All values below are estimates from a machine-learned model of what the named method would give, not calculations or measurements. Some random noise has been added.

Next is a layer of Fe(110) on a substrate of Sn-ended Zr2SnC(0001) (211 MAX structure) with O at 11.7 atoms per nm² sandwiched between them (remark: not checked against measurements), where ML-estimated r2SCAN puts the relaxed interfacial work of separation at 0.2 J/m2.
This section concerns F at a site normally held by As and the Li_In substitutional defect in adjacent positions in the In0.5Ga0.5As, with In and Ga in alternate (001) planes (the real alloy is mostly random) lattice, whose pair stabilization energy (energy saved by combining two neutral defects into a neutral complex) in ML-estimated HSE06 is about 2.18 eV.
The table lists the ML-estimated HSE06 pair binding energy (neutral charge states, negative if unbound) for the nearest-neighbour configuration of the Nb_Al substitutional defect and the As vacancy in AlAs as 1.81 eV.
ML-estimated HSE06 predicts the pair binding energy (neutral charge states, negative if unbound) for one H atom in place of a host O atom adjacent to an interstitial Zn atom in quartz-type GeO2 to be 1.7 eV.
If ML-estimated HSE06 is used for the Nb_Si substitutional defect paired with the Se_Si substitutional defect at nearest-neighbour distance in SiGe, ordered as zinc blende (the real alloy is random), the resulting pairing energy (isolated neutral defects minus neutral pair, positive if bound) is about 0.9 eV.
With ML-estimated HSE06, the defect-defect binding energy for an interstitial Pd atom with Sb substituting for Si as its nearest neighbour in SiGe (remark: all defects neutral) is 0.36 eV.
For a system consisting of a single H interstitial at the junction of amorphous In0.9P0.1O1.6 and Si(001) (remark: an idealized interface; a learned potential made the glass), the ML-estimated r2SCAN segregation energy (minimum dopant energy over interface sites minus its energy within the semiconductor) is -1.9 eV.
